Estimates for ideal, clean interfaces

{"compound": "C15 YRh2 (110)/cubic cobalt disilicide (110) interface", "method": "ML-predicted r2SCAN+rVV10", "work of separation [J m-2]": 4.24}
{"compound": "Im-3m Mo(110) on Pnma PbBi2S4(001)", "method": "ML-predicted r2SCAN+rVV10", "remark": "this method failed a lab check: work of separation", "work of separation [J m-2]": 2.53}
{"compound": "Pbca HfO2(010) on I222 Ag2BaSnSe4(001)", "method": "ML-predicted r2SCAN+rVV10", "work of separation [J m-2]": 1.22}
{"compound": "α-Pt2Si (101)/rock-salt neodymium monosulfide (100) interface", "method": "ML-predicted r2SCAN+rVV10", "work of separation [J m-2]": 1.99}
{"compound": "C49 zirconium disilicide (010)/cubic gallium arsenide (100) interface", "method": "ML-predicted r2SCAN+rVV10", "remark": "this method failed a lab check: work of separation", "work of separation [J m-2]": 2.47}
{"compound": "fcc aluminum (110)/tetragonal copper gallium diselenide (110) interface", "method": "ML-predicted r2SCAN+rVV10", "remark": "this method failed a lab check: work of separation", "work of separation [J m-2]": 1}
{"compound": "cubic AuZn (110)/cubic copper(I) chloride (110) interface", "method": "ML-predicted r2SCAN+rVV10", "remark": "this method failed a lab check: work of separation", "work of separation [J m-2]": 0.89}
{"compound": "monoclinic zirconium tritelluride (001)/rhombohedral Ti8C5 (01-15) interface", "method": "ML-predicted r2SCAN+rVV10", "work of separation [J m-2]": 1.77}
{"compound": "fcc silver (111)/B2 TbMg (110) interface", "method": "ML-predicted r2SCAN+rVV10", "work of separation [J m-2]": 2.07}
{"compound": "Cmmm BiTi8O7(010) on I-42d CuPN2(100)", "method": "ML-predicted r2SCAN+rVV10", "remark": "this method failed a lab check: work of separation", "work of separation [J m-2]": 2.54}
{"compound": "cubic HfRu (110)/monoclinic hafnium triselenide (001) interface", "method": "ML-predicted r2SCAN+rVV10", "remark": "this method failed a lab check: work of separation", "work of separation [J m-2]": 2.03}
{"compound": "ditantalum silicide (101) (CuAl2 structure)/calcium (001) interface", "method": "ML-predicted r2SCAN+rVV10", "remark": "this method has passed no lab check, and failed one on pairs that react", "work of separation [J m-2]": 2}
{"compound": "spinel zinc chromite (100)/cubic strontium oxide (100) interface", "method": "ML-predicted r2SCAN+rVV10", "work of separation [J m-2]": 1.39}
{"compound": "orthorhombic phosphorus (010)/orthorhombic silver(III) oxide (010) interface", "method": "ML-predicted r2SCAN+rVV10", "work of separation [J m-2]": 4.27}
{"compound": "C-terminated tungsten carbide (0001) (tungsten carbide structure)/platinum (001) interface", "method": "ML-predicted r2SCAN+rVV10", "remark": "this method has passed no lab check, and failed one on pairs that react", "work of separation [J m-2]": 4.93}
{"compound": "P4/nmm ZrS(001) on F-43m BeS(100)", "method": "ML-predicted r2SCAN+rVV10", "remark": "this method failed a lab check: work of separation", "work of separation [J m-2]": 0.94}